These calculated values have been blurred a little, so none is exact.

Checked the approximate r2SCAN impurity-vacancy binding energy (positive for attraction) for diffusion of W-site Nb via W vacancies in wolfram (W) (Im-3m, bcc) and got -0.01 eV.
We consider N on O's site next to a vacancy of O in MgO (Fm-3m) (remark: N_O–v_O(+5) may not be converged), for which the approximate r2SCAN E(+5/+2) - E_VBM is about -1.1 eV.
We report the approximate r2SCAN energy of segregation to the interface from within GaN for F as an interstitial at the interface of In0.25Ga0.75N on GaN(0001) (0.95×10¹⁴ per cm²) as -0.6 eV.
Note on Rh(001) on Al-ended Ti2AlC(0001) (211 MAX structure) (remark: this method failed its lab check): work of separation W_sep with approximate r2SCAN+rVV10 is 5.6 J m-2.
The approximate r2SCAN with HSE06 band edges number for the p-type Schottky barrier of an YAs contact to AlGaN2 (000-1) (remark: this method failed its lab check) is 2.59 eV.
If you need the Ev(Bi2Te3) - Ev(In2Se3-tet) for monolayer In2Se3-tet stacked on monolayer Bi2Te3 (remark: this method failed a lab check: barrier for holes), approximate r2SCAN+rVV10 with HSE06 band edges gives -0.11 eV.
For the interface between crystalline YZrN2 and a-Al2O3, with 2 interfacial O atoms per nm² (remark: a learned potential made the glass), the unrelaxed W_sep expected from approximate r2SCAN is 3.6 J m-2.
With exchange and correlation described by approximate HSE06, the binding energy for Fermi level at the conduction band minimum (positive means attraction) for O on N's site next to interstitial H in wurtzite GaN (P63mc) is 1.0 eV.
For a WN (10-10) contact to trigonal La2O3 (0001) (remark: this method failed a lab check: a barrier's change between two metals on one substrate), the approximate r2SCAN+rVV10 with HSE06 band edges n-type Schottky barrier is 2.5 eV.
Entry for a complex of Al-site Mg and an Al vacancy (MgAl–VAl) in wurtzite aluminium nitride (P63mc) (remark: Mg_Al–v_Al can rearrange into a lower defect): approximate PBE0 E(-2/-3) - E_VBM = 3.64 eV.
Based on approximate HSE06+SOC, the Ec(In0.125Al0.875N) - Ec(In0.125Ga0.875N) for In0.125Ga0.875N/In0.125Al0.875N on GaN(10−10) is estimated at about 0.8 eV.
Approximate r2SCAN+rVV10 predicts the work of separation W_sep for RbSmSe2 (10-11) covered by PaOBr3 (001) to be about 0.14 J m-2.
Method: approximate r2SCAN+rVV10 with HSE06 band edges; property: Ec(FeSi) - Ec(AlSb); structure: P213 FeSi(110) on F-43m AlSb(110); value: about -0.2 eV.
The predicted barrier to migration in the [0 0 1] direction for interstitial Ti (Ti_i) diffusion in zirconium(IV) silicate (ZrSiO4) (I41/amd, zircon-type, q = +4) (remark: In r2SCAN a form with the displaced host atom further from the guest, or the host further rearranged, lies up to 0.6 eV below the lowest compact form), using approximate HSE06, is about 0.62 eV.
